Estimates for ideal, clean interfaces

| Formula | Method | Remark | Work of separation [J/m^2] |
|---|---|---|---|
| Fm-3m Ag(111) on P63mc KSnAs(10-10) | ML-estimated r2SCAN+rVV10 | this method failed a lab check: work of separation | 0.82 |